## CaNi2(PO4)2 (R-3)
ML-r²SCAN+U results
remark: without LO-TO splitting
top zone-centre optical mode: 1150 cm^-1

## WSe2 (tungsten(IV) selenide) (P63/mmc), selenium antisite on the tungsten site (SeW)
ML-DD-RSH-CAM results
remark: further charges may be stable
trap level Et − Ev (+/0): 0.15 eV

## Cs2Sr3U3Ag4Se12 (P2/m), vacancy on the cesium sublattice (VCs), in the growth regime where the defect forms most readily
ML-r²SCAN with HSE06 band edges results
remark: further charges may be stable
formation energy ΔEf with the Fermi level at the center of the bandgap: 0.35 eV

## K3YTa2O8 (P-3m1)
ML-DFT (r2SCAN) results
ΔHf: -2.92 eV per atom

## Cs2KGaCl6 (Fm-3m), (111) surface
ML-DFT (r2SCAN) results
VBM depth below vacuum: 5.70 eV

## ordered Ba0.8Sr0.2O (I4/m), substitutional lanthanum impurity at the strontium site (LaSr), in the growth regime where the defect forms most readily
ML-r²SCAN with HSE06 band edges results
remark: further charges may be stable
formation energy ΔEf with the Fermi level at the center of the bandgap: -1.92 eV

## I4/mcm RbN3(112) on C2/c Ba2ZnO3(001)
ML-r²SCAN+rVV10 with HSE06 band edges results
ΔEv (film relative to the substrate): -0.63 eV

## Nb2Pt9Ag (P4/mmm), (103) surface
ML-DFT (r2SCAN) results
E_surf: 1.98 J m-2

## Li3VO4 (Pnma), (001) surface
ML-r²SCAN+U results
VBM depth below vacuum: 6.58 eV

## Lu2Se homobilayer
ML-r²SCAN+rVV10 results
remark: this method failed a lab check
work of adhesion (Wad): 0.402 J m-2

## Ca4CeN4 (P-1), (2-21) surface, from the bulk band edges
ML-DFT (r2SCAN) results
VBM depth below vacuum: 2.59 eV

## DyIr6Ge6 (P6/mmm)
ML-DFT (r2SCAN) results
plasma energy ħω_p: 3.92 eV

## ordered MgGeAs1.5P0.5 (C2)
ML-DFT (r2SCAN) results
remark: without LO-TO splitting
top zone-centre optical mode: 357 cm^-1

## SrCo2Cu2Sn2 (R-3m)
ML-DFT (r2SCAN) results
predicted energy band gap: 0.00 eV

## SnAs2 (Pbam), single As ↔ Sn site swap, charge: 0
ML-r²SCAN+rVV10 results
site-exchange energy for two neighboring atoms: 0.69 eV

## Sn3Sc on an Al2O3 substrate
ML-DFT (r2SCAN) results
remark: a learned potential made the glass
work of separation W_sep without relaxation: 1.13 J m-2

## CaTiPbSe4 (P63mc)
ML-hybrid DFT (HSE06) results
predicted energy band gap: 0.63 eV

## BaHf0.75Ti0.25O3–LaGa0.25Sc0.75O3 heterointerface grown on KTaS3(001)
an ML model of a dielectric-dependent hybrid + spin-orbit coupling results
remark: this method failed a lab check
ΔEv (first layer relative to the second layer): -0.24 eV

## Y2CuAg3Ga4 (P63/mcm)
ML-DFT (r2SCAN) results
K0: 92 GPa

## Ag2O3 (Fdd2), Co on Ag's site
ML-hybrid DFT (HSE06) results
remark: further charges may be stable
trap level Et − Ev (+/0): 0.56 eV

## Ba2ScSi3 (Fmmm), (111) surface
ML-DFT (r2SCAN) results
electron work function: 2.74 eV

## C10H13ClN2O4S (C2/m)
ML-DFT (r2SCAN) results
remark: without LO-TO splitting
top zone-centre optical mode: 3312 cm^-1

## K0.5Ag0.5Nb0.5Sb0.5O3/NaSbO3 on La0.5Y0.5ScO3(001)
an ML model of a dielectric-dependent hybrid + spin-orbit coupling results
remark: this method failed a lab check
ΔEv (first layer relative to the second layer): 0.55 eV

## CaAu3Sn (P4/nmm)
ML-DFT (r2SCAN) results
K0: 76 GPa

## SrHfO3–KTaO3 heterointerface grown on SrTiO3(001)
an ML model of a dielectric-dependent hybrid + spin-orbit coupling results
remark: this method failed a lab check
ΔEc (second layer relative to the first layer): -2.43 eV

## LaY4Mn3Te2N6 (Imm2), neutral vacancy on the lanthanum sublattice (VLa), La-rich
ML-DFT (r2SCAN) results
E_f: 5.04 eV

## P-31m Ta2N (10-10)/P21/c Ca3WO6 (010) stack
ML-r²SCAN+rVV10 with HSE06 band edges results
remark: this method failed a lab check
Schottky barrier height for electrons: 0.43 eV

## Cu3As2O8 (P-1), single Cu ↔ As site swap, charge: 0
ML-DFT (r2SCAN) results
site-exchange energy for two neighboring atoms: 3.44 eV

## KRb4Mg8AlBi6As2 (Cmce)
ML-DFT (r2SCAN) results
electron band mass: 0.156 m_e

## I4/mmm SrO2 (001)/P42/mnm MgH2 (110) interface
ML-r²SCAN+rVV10 with HSE06 band edges results
ΔEv (film relative to the substrate): 0.44 eV

## YGa7(BF4)8 (I-42m)
ML-r²SCAN+U results
shear modulus G: 5.0 GPa

## K2ScPbSeBr5 (P-1)
ML-hybrid DFT (HSE06) results
static εr: 11.6